Estimated by a model fitted to DFT

1. monoclinic HfO2, complex of substitutional Al on the Hf sublattice and Lu in place of one Hf atom: estimated HSE06 binding energy (positive if they attract) (Fermi level at the host's own trapped hole's level) 1.02 eV
2. 4H-SiC, Sn_C-Sn_C complex: estimated HSE06 defect-pair binding energy for Sn_C(0) + Sn_C(+1) → Sn_C–Sn_C(+1) 0.09 eV